# Machine-learning estimates for possibly hypothetical materials (not simulated directly)

| Compound | Space group | Functional | Mean electron mass [electron masses] |
|---|---|---|---|
| rhombohedral CoSn$_6$IrF$_6$ | No. 148 | ML-r2SCAN+rVV10 | 1.04 |
| monoclinic ZnTaF$_6$ | No. 12 | ML-r²SCAN | 8.3 |
| trigonal GaVO$_4$ | No. 152 | ML-r2SCAN+rVV10, without spin-orbit coupling, over all directions | 4.7 |
| cubic BeAl$_2$Se$_4$ | No. 227 | ML-r2SCAN+rVV10 | 0.37 |